Estimates from a network trained on simulations for known or invented materials (not calculations):

1. amorphous Se0.53C0.25Si0.12Sb0.1: ML-r2SCAN+rVV10 (remark: a learned potential made the glass) E 20.4 GPa
2. amorphous Ge0.39Se0.33Te0.28: ML-r2SCAN+rVV10 (remark: a learned potential made the glass) E 22.2 GPa
3. amorphous Si38Zn28Ni22W12 oxide: ML-r2SCAN+rVV10 (remark: a learned potential made the glass) E 66 GPa
4. amorphous Pt0.63P0.21B0.16: ML-r2SCAN meta-GGA (remark: a learned potential made the glass; the modulus is about 15% above a fully relaxed glass's) E 104 GPa
5. amorphous B0.53Pt0.47: ML-r2SCAN meta-GGA (remark: a learned potential made the glass; the modulus is about 15% above a fully relaxed glass's) E 133 GPa
6. amorphous Te0.67Ge0.18Se0.15: ML-r2SCAN+rVV10 (remark: a learned potential made the glass) E 18.3 GPa
7. amorphous Te23Ge4S73: ML-r2SCAN+rVV10 (remark: a learned potential made the glass) E 13.1 GPa
8. amorphous Zr33Mg37Ti23Ni7: ML-r2SCAN meta-GGA (remark: a learned potential made the glass; the modulus is about 15% above a fully relaxed glass's) E 63 GPa
9. amorphous Si59Ti26Al15 oxide: ML-r2SCAN+rVV10 (remark: a learned potential made the glass) E 71 GPa
10. amorphous In0.48Ga0.42Al0.1Ox: ML-r2SCAN+rVV10 (remark: a learned potential made the glass) E 113 GPa
11. amorphous Zn0.8Ta0.2O1.3: ML-r2SCAN+rVV10 (remark: a learned potential made the glass) E 91 GPa
12. amorphous Te-Co (10 at.% Co, balance Te): ML-r2SCAN+rVV10 (remark: a learned potential made the glass) E 21.2 GPa
13. amorphous Ni31Si35P34: ML-r2SCAN meta-GGA (remark: a learned potential made the glass; the modulus is about 15% above a fully relaxed glass's) E 105 GPa
14. amorphous Fe0.56Ni0.26Zr0.1B0.08: ML-r2SCAN meta-GGA (remark: a learned potential made the glass; the modulus is about 15% above a fully relaxed glass's) E 131 GPa
15. amorphous Ga30Ge9Te61: ML-r2SCAN+rVV10 (remark: a learned potential made the glass) E 27.5 GPa
16. amorphous Se0.4Sb0.34Te0.26: ML-r2SCAN+rVV10 (remark: a learned potential made the glass) E 20.0 GPa